Output of a DFT surrogate for possibly hypothetical materials

Cu$_{2}$S$_{3}$ [Cc, no. 9], Mg replacing Cu (MgCu) by ML-HSE (remark: further charges may be stable) -> acceptor ionization energy (1-/0) 1.02 eV